Values estimated by a neural network for possibly hypothetical materials.

ML-r2SCAN+rVV10 gives the monoclinic Bi2In4S9(100)/hexagonal MoSe2(0001) interface (remark: this method failed a lab check) a work of separation of 0.19 J/m².
ML-r2SCAN+rVV10 gives Fr9BaNa3Bi2Sb9Pt6 (space group P-1, triclinic) a predicted band gap of 0.42 eV.
ML-r2SCAN+rVV10 gives MnTe2O6 (space group C2/c, monoclinic) (evaluated at temperature T = 300 K) an isotopically pure lattice thermal conductivity of 2.64 W/(m K).
ML-DFT (r2SCAN) predicts that Sc6BiP2Te3(100) (space group C2/m, monoclinic) has a work function of 3.63 eV.
ML-r2SCANh predicts that NaLiCaSnGeP4 (space group R3, rhombohedral) has an electronic permittivity of 7.86.
ML-DFT (r2SCAN) predicts that amorphous Ca80P10Zr10 oxide (remark: a learned potential made the glass) has a static dielectric constant of 13.8.
ML-DFT (r2SCAN) gives CsLiSnO3 (space group Cmcm, orthorhombic) a hole mass of 3.3 m_e.
ML-hybrid DFT (HSE06) predicts that InGaS3 (space group Cmc21) has an electronic permittivity of 5.73.
ML-r2SCAN+rVV10 gives Cs2TcBr5F (space group I4mm, tetragonal) a predicted band gap of 1.83 eV.
ML-DFT (r2SCAN) gives Ag2CdGeTe4(102) (space group I-4, tetragonal) a surface energy of 0.30 J/m².
ML-r2SCAN+rVV10 gives Cr6Hg3Te4S8 (space group Fd-3m, cubic) a mean lattice thermal conductivity with one isotope of each element at 300 K by the Boltzmann equation in r2SCAN of 2.27 W/(m K).
ML-r2SCAN+rVV10 predicts that melt-quenched amorphous In0.67Si0.33O1.665 (remark: a learned potential made the glass) has a Young's modulus of 93 GPa.
ML-r2SCAN+rVV10 with HSE06 band edges predicts that a Cu_Si center in wurtzite-stannite Cu2FeSiSe4 (remark: further charges may be stable) has a transition level above valence band (+1/0) of 0.24 eV.
ML-hybrid DFT (HSE06) predicts that NaAg2Zn (space group P4/mmm, tetragonal) has a predicted band gap of 0.00 eV.
ML-PBE0 gives a V_Cd center in cadmium stannate (space group Pbam, orthorhombic) (remark: further charges may be stable) a transition level above valence band (+1/0) of 1.01 eV.
ML-DFT (r2SCAN) predicts that Na2BeB2O5 (space group Cmcm, orthorhombic) has a shear modulus of 36.4 GPa.
ML-DFT (r2SCAN) gives the InGaP2(110)/ZrSi2 interface an interface energy of 0.32 J/m².
ML-HSE06 with spin–orbit coupling gives the interface of GaSb with ZnS0.25Se0.0625Te0.6875, strained to In0.1875Al0.8125As (001) (remark: this method failed a lab check) a hole barrier from the first layer into the second of 1.16 eV.
an ML model of a learned potential gives melt-quenched amorphous AlSiOxNy (Al:Si = 57:43, O:N = 72:28) a density of 2.80 g/cm³.
ML-r2SCAN+rVV10 gives Rb2BeBr4 (space group P21/m, monoclinic) a mean electron effective mass of 0.36 electron masses.
an ML model of the study of adsorption in HSE06 (starting from r2SCAN's structures) gives InGeSe(0001) (space group R-3m, rhombohedral) an adsorption energy of S by HSE06 of 1.88 eV.
ML-HSE06 with spin–orbit coupling gives the interface of GaAs1−xSbx (x = 0.5) with InxGa1−xSb (x = 0.0625), strained to Ge (001) (remark: this method failed a lab check) an electron barrier from the first layer into the second of -0.04 eV.
ML-DFT (r2SCAN) predicts that Ca and Cu on each other's sites in CaYCuO3 (space group P4322) (charge: 0) has an energy to exchange two nearby atoms of 1.96 eV.
ML-r2SCAN+D3 gives melt-quenched amorphous As0.29Sb0.19Te0.52 (remark: a learned potential made the glass) a predicted gap without tail states of 0.98 eV.
ML-DFT (r2SCAN) gives AlGaS3 (space group R3m, rhombohedral) an electronic permittivity by r2SCAN of 5.50.
ML-DFT (r2SCAN) gives CaLa2Ga2(221) (space group P4/mbm, tetragonal) a work function of 3.02 eV.
ML-DFT (r2SCAN) gives Rb2Sc2In2O7 (space group P-31m, trigonal) (remark: without LO-TO splitting) a highest zone-center phonon frequency of 647 cm⁻¹.
ML-r2SCAN+rVV10 gives the orthorhombic FeP2(101)/hexagonal SrP(10-10) interface (remark: this method failed a lab check) a work of separation of 1.85 J/m².
ML-r2SCAN+rVV10 predicts that Cd(0001) on TaSi2(0001) (C40 structure) (remark: this method failed a lab check) has a work of separation of 1.76 J/m².
ML-DFT (r2SCAN) gives aluminum vanadate (space group Cmcm, orthorhombic) (remark: without LO-TO splitting) a highest zone-center phonon frequency of 992 cm⁻¹.
ML-DFT (r2SCAN) gives Zr2MoPt (space group P4/mmm) a bulk modulus of 169 GPa.
ML-r2SCAN and HSE06 predicts that PdGeSO6 (space group P-31c, trigonal) has a static dielectric constant of 9.5.